Estimated by a model fitted to DFT

With ML-estimated r2SCAN+rVV10, we obtain for Fe(111) (Im3̄m) on top of NaHoS₂(0001) (R3̄m) (remark: this method failed a lab check: work of separation) a separation work of 1.2 J/m2.

Calculations on Er(0001) (P6₃/mmc) on top of BaAg₂(011) (Imma) with ML-estimated r2SCAN+rVV10 yield a separation work of 1.6 J/m2.